Surrogate-model predictions (not first-principles results)

- Sr0.5Pb0.5Sn0.75Ti0.25O3/NaTaO3 on SrTiO3(001): an ML model of a dielectric-dependent hybrid + SOC (remark: this method failed a lab check) conduction band step from Sr<sub>0.5</sub>Pb<sub>0.5</sub>Sn<sub>0.75</sub>Ti<sub>0.25</sub>O<sub>3</sub> to NaTaO<sub>3</sub> -0.58 eV
- junction between CaHfO<sub>3</sub> and Na<sub>0.5</sub>K<sub>0.5</sub>SbO<sub>3</sub>, strained to SrZrO<sub>3</sub> (001): an ML model of a dielectric-dependent hybrid + SOC (remark: this method failed a lab check) conduction band step from CaHfO<sub>3</sub> to K<sub>0.5</sub>Na<sub>0.5</sub>SbO<sub>3</sub> -4.04 eV
- LaAl0.5In0.5O3/Sr0.5Pb0.5TiO3 on KTaO3(001): an ML model of a dielectric-dependent hybrid + SOC (remark: this method failed a lab check) conduction band step from LaAl<sub>0.5</sub>In<sub>0.5</sub>O<sub>3</sub> to Sr<sub>0.5</sub>Pb<sub>0.5</sub>TiO<sub>3</sub> -2.64 eV
- KNb₀.₇₅Ta₀.₂₅O₃–SrHf₀.₂₅Zr₀.₇₅O₃ heterointerface, pseudomorphic on BiAl₀.₂₅Sc₀.₇₅O₃(001): an ML model of a dielectric-dependent hybrid + SOC (remark: this method failed a lab check) conduction band step from KTa<sub>0.25</sub>Nb<sub>0.75</sub>O<sub>3</sub> to SrZr<sub>0.75</sub>Hf<sub>0.25</sub>O<sub>3</sub> 2.56 eV
- junction between NaSbO<sub>3</sub> and LaScO<sub>3</sub>, strained to SrTiO<sub>3</sub> (001): an ML model of a dielectric-dependent hybrid + SOC (remark: this method failed a lab check) conduction band step from NaSbO<sub>3</sub> to LaScO<sub>3</sub> 3.70 eV
- junction between PbZrO<sub>3</sub> and LaY<sub>0.75</sub>Sc<sub>0.25</sub>O<sub>3</sub>, strained to K<sub>0.5</sub>Na<sub>0.5</sub>NbO<sub>3</sub> (001): an ML model of a dielectric-dependent hybrid + SOC (remark: this method failed a lab check) conduction band step from PbZrO<sub>3</sub> to LaSc<sub>0.25</sub>Y<sub>0.75</sub>O<sub>3</sub> 2.92 eV
- junction between β-Ga<sub>0.75</sub>Al<sub>1.25</sub>O<sub>3</sub> and β-Ga<sub>2</sub>O<sub>3</sub>, strained to β-Al<sub>0.75</sub>In<sub>0.25</sub>GaO<sub>3</sub> (010): an ML model of a dielectric-dependent hybrid + SOC (remark: this method failed a lab check) conduction band step from β-Al<sub>1.25</sub>Ga<sub>0.75</sub>O<sub>3</sub> to β-Ga<sub>2</sub>O<sub>3</sub> -1.29 eV
- PbTiO3/KTa0.25Sb0.75O3 on BaSnO3(001): an ML model of a dielectric-dependent hybrid + SOC (remark: this method failed a lab check) conduction band step from PbTiO<sub>3</sub> to KTa<sub>0.25</sub>Sb<sub>0.75</sub>O<sub>3</sub> -1.18 eV
- β-Al1.5In0.25Ga0.25O3/β-Al1.25In0.5Ga0.25O3 on β-In0.25Ga1.75O3(−201): an ML model of a dielectric-dependent hybrid + SOC (remark: this method failed a lab check) conduction band step from β-Al<sub>1.5</sub>In<sub>0.25</sub>Ga<sub>0.25</sub>O<sub>3</sub> to β-Al<sub>1.25</sub>In<sub>0.5</sub>Ga<sub>0.25</sub>O<sub>3</sub> -0.28 eV
- junction between β-In<sub>0.5</sub>Al<sub>1.5</sub>O<sub>3</sub> and β-Ga<sub>2</sub>O<sub>3</sub>, strained to β-Al<sub>1.5</sub>In<sub>0.5</sub>O<sub>3</sub> (−201): an ML model of a dielectric-dependent hybrid + SOC (remark: this method failed a lab check) conduction band step from β-Al<sub>1.5</sub>In<sub>0.5</sub>O<sub>3</sub> to β-Ga<sub>2</sub>O<sub>3</sub> -1.04 eV
- La0.5Y0.5Al0.75In0.25O3/KNbO3 on SrTiO3(001): an ML model of a dielectric-dependent hybrid + SOC (remark: this method failed a lab check) conduction band step from La<sub>0.5</sub>Y<sub>0.5</sub>Al<sub>0.75</sub>In<sub>0.25</sub>O<sub>3</sub> to KNbO<sub>3</sub> -3.71 eV
- β-Al1.5Ga0.5O3/β-AlIn0.25Ga0.75O3 on β-Al0.25Ga1.75O3(001): an ML model of a dielectric-dependent hybrid + SOC (remark: this method failed a lab check) conduction band step from β-Al<sub>1.5</sub>Ga<sub>0.5</sub>O<sub>3</sub> to β-AlIn<sub>0.25</sub>Ga<sub>0.75</sub>O<sub>3</sub> -0.77 eV
- β-Al1.5In0.25Ga0.25O3/β-Al1.25Ga0.75O3 on β-Al0.25Ga1.75O3(−201): an ML model of a dielectric-dependent hybrid + SOC (remark: this method failed a lab check) conduction band step from β-Al<sub>1.5</sub>In<sub>0.25</sub>Ga<sub>0.25</sub>O<sub>3</sub> to β-Al<sub>1.25</sub>Ga<sub>0.75</sub>O<sub>3</sub> 0.02 eV
- BiGa0.75Sc0.25O3/AgNbO3 on SrTiO3(001): an ML model of a dielectric-dependent hybrid + SOC (remark: this method failed a lab check) conduction band step from BiGa<sub>0.75</sub>Sc<sub>0.25</sub>O<sub>3</sub> to AgNbO<sub>3</sub> -1.19 eV
- junction between KNbO<sub>3</sub> and Pb<sub>0.5</sub>Ba<sub>0.5</sub>TiO<sub>3</sub>, strained to YInO<sub>3</sub> (001): an ML model of a dielectric-dependent hybrid + SOC (remark: this method failed a lab check) conduction band step from KNbO<sub>3</sub> to Ba<sub>0.5</sub>Pb<sub>0.5</sub>TiO<sub>3</sub> 0.36 eV
- β-Al0.5In0.25Ga1.25O3/β-Al1.5Ga0.5O3 on β-Ga2O3(010): an ML model of a dielectric-dependent hybrid + SOC (remark: this method failed a lab check) conduction band step from β-Al<sub>0.5</sub>In<sub>0.25</sub>Ga<sub>1.25</sub>O<sub>3</sub> to β-Al<sub>1.5</sub>Ga<sub>0.5</sub>O<sub>3</sub> 1.24 eV